Estimates from a network trained on simulations for known or invented materials:

Formula; Symmetry; Case; Functional; Remark; Result
Cd2ZnS3; Pna21, orthorhombic; fluorine substituting for sulfur (F_S), growth conditions giving the lowest defect formation energy; ML-r2SCAN+rVV10 with HSE06 band edges; further charges may be stable; defect formation energy at mid-gap 0.59 eV
Sr4Hf3TiO12; P-1; Ti on Hf's site, in the growth that favours it most; ML-r2SCAN with HSE06 band edges; further charges may be stable; defect formation energy at mid-gap 0.30 eV
SiC; P63mc, hexagonal; germanium substituting for silicon (Ge_Si), growth conditions giving the lowest defect formation energy; ML-r2SCAN with HSE06 band edges; further charges may be stable; defect formation energy at mid-gap 0.81 eV
ZnGa2S4; Fd-3m, cubic; iron substituting for zinc (Fe_Zn), growth conditions giving the lowest defect formation energy; ML-r2SCAN with HSE06 band edges; further charges may be stable; defect formation energy at mid-gap -0.01 eV
PNF2; Cmc21, orthorhombic; carbon interstitial defect (C_i), growth conditions giving the lowest defect formation energy; ML-r2SCAN+rVV10 with HSE06 band edges; further charges may be stable; defect formation energy at mid-gap 5.15 eV
Y2Ga7BiB2O18; P-1; Bi on Ga's site, in the growth that favours it most; ML-r2SCAN with HSE06 band edges; further charges may be stable; defect formation energy at mid-gap 1.57 eV
Li2Ca2MgSn2Te6; R-3m, rhombohedral; hydrogen interstitial defect (H_i); an ML model of the study of a defect (r2SCAN, against HSE06's band edges); further charges may be stable; energy of formation of the defect with the Fermi energy at the gap centre, in the growth limit that favours it 1.47 eV
TlCdCl3; Pnma, orthorhombic; native thallium interstitial (Tl_i), growth conditions giving the lowest defect formation energy; ML-r2SCAN+rVV10 with HSE06 band edges; further charges may be stable; defect formation energy at mid-gap 1.27 eV
Be2SnSiAs4; I-4; Zr on Sn's site; an ML model of the study of a defect (r2SCAN, against HSE06's band edges); further charges may be stable; energy of formation of the defect with the Fermi energy at the gap centre, in the growth limit that favours it 1.81 eV
Rb2ZrAs2; Ibam; Rb on Zr's site, in the growth that favours it most; ML-r2SCAN+rVV10 with HSE06 band edges; further charges may be stable; defect formation energy at mid-gap 2.11 eV
MnW2Se4; P-1; W vacancy, in the growth that favours it most; ML-r2SCAN with HSE06 band edges; further charges may be stable; defect formation energy at mid-gap 2.28 eV
SrSO4; Pnma, orthorhombic; hydrogen interstitial defect (H_i), growth conditions giving the lowest defect formation energy; ML-r2SCAN with HSE06 band edges; further charges may be stable; defect formation energy at mid-gap 1.92 eV